These calculated values have been blurred a little, so none is exact

approximate HSE06 predicts that P occupying one N site and one Sc atom in place of a host Ga atom side by side in wurtzite GaN has a binding energy (positive if they attract) (P_N(+1) + Sc_Ga(0) → P_N–Sc_Ga(+1)) of 0.04 eV.
approximate HSE06 predicts that the O vacancy directly beside a single La atom replacing Al in alpha-Al2O3 in R-3c has an energy gain upon La_Al(0) + v_O(+2) → La_Al–v_O(+2) of 2.49 eV.